Approximate values: calculated results with some random noise added.

The segregation energy (from the interior of In0.25Ga0.75N) that approximate HSE06 assigns to In$_{0.25}$Ga$_{0.75}$N on (0001) GaN with As substitution for N at the interface (2.85×10¹⁴ per cm²) is about -0.12 eV.
Note that the approximate r²SCAN segregation energy (from the interior of Si0.75Ge0.25) for N_Ge or N_Si at the Si$_{0.75}$Ge$_{0.25}$/Si(110) interface (1.19×10¹⁴ per cm²) (remark: another sort of site lies lower; the alloy is an ordered stand-in) is about 0.01 eV.
The binding energy (positive if they attract) (Al_Si(-1) + v_O(0) → Al_Si–v_O(-1)) for the vacancy-Al pair (Vac$_{O}$–Al$_{Si}$) in sinoite (Si$_2$N$_2$O), according to approximate r²SCAN, is 0.6 eV.
For the electron barrier from the first layer into the second of the junction between SrSnO$_3$ and SrTiO$_3$ on GdScO$_3$(001) (remark: this method failed a lab check: barrier for electrons), approximate dielectric-dependent hybrid + spin-orbit coupling yields about -0.2 eV.
